Q: What does ML-r2SCAN+rVV10 shifted to the HSE06 gap give for HI₂La (space group P6₃/mmc, No. 194)?
A: The refractive index in the long-wavelength limit is 2.2.